A fitted model's guesses for known or invented materials (not calculations)

film of ZrS(001) on SnZrO4(001) [P-1] [baddeleyite (001)] | ML-r2SCAN+rVV10 (remark: this method failed a lab check) | ideal work of separation: 1.63 J/m2